Estimates for ideal, clean interfaces

Pm-3m NbIr3(100) on Pm-3m Ni3Si(100) / ML-estimated r2SCAN+rVV10 / W_sep: 5.51 J/m²